These calculated values have been blurred a little, so none is exact.

Note that the approximate r²SCAN+rVV10 Wad (unrelaxed) for the tin selenide monolayer/aluminum(111) interface is about 0.87 J/m^2.
Property: migration energy barrier along the [0 1 0] direction; system: Ti_i migration in YF3 (Pnma, No. 62, orthorhombic, +4 charge state); approximate hybrid DFT (HSE06) value: 1.4 eV.
As for N_P at the In0.5Al0.5P/In0.5Ga0.5P(001) interface (at a coverage of 0.78 × 10¹⁴ atoms cm⁻²), the E_seg (relative to bulk In0.5Ga0.5P) with approximate DFT (r2SCAN) comes out at -0.62 eV.
If approximate hybrid DFT (HSE06) is used for V_Al-Mg_Al in rhombohedral LaAlO3, the resulting metastable (4-/3-) defect level above the top of the valence band is 1.3 eV.
Approximate hybrid DFT (HSE06) pairing energy (neutral pair from neutral constituents, positive means attraction) for Ga on As's site next to interstitial H in zinc-blende GaAs (F-43m): about 2.5 eV.
Approximate PBE0 | a V_O center in HfZrO4 (Pc, No. 7, ordered alloy) | (2-/-) defect level above the top of the valence band | 5.5 eV
For a system consisting of S for Si in the film (site 3, with 7 Ti and 1 Si as neighbours) at a contact of amorphous Ti0.50Si0.50 on Si, sample 7, the approximate r²SCAN (VASP, relaxed) electron injection barrier shift is about -0.02 eV.
Modelling N on O's site next to a vacancy of O in bixbyite In2O3 (Ia-3) (remark: the host may rearrange around N_O–v_O(+6); N_O–v_O(+6) may not be converged) with approximate DFT (r2SCAN), one finds that the metastable (5+/6+) defect level above the top of the valence band is -0.10 eV.
For Ga for Ge in the film (site 15, with 5 Ti, 2 Ge and 2 Si as neighbours) at a contact of amorphous Ti0.50(Si,Ge)0.50 on Si0.5Ge0.5, wide sample 4, the approximate r²SCAN (Ansatz, on VASP's structure) electron injection barrier shift is 0.0 eV.
Checked the approximate hybrid DFT (HSE06) energy barrier for migration within the (0 0 1) plane for interstitial vanadium diffusion in WSe2 (P6_3/mmc, No. 194, bulk 2H, +2 charge state, unpaired electrons: 3) (remark: r2SCAN's barrier changed by -0.15 eV from the smaller supercell to the larger, so it may not be converged in the cell's size; In r2SCAN, at the lowest form or the saddle, the supercell's whole layers have slid past each other by 0.3 Å, which one atom in a real crystal can't cause, so the real barrier may differ) and got about 1.75 eV.
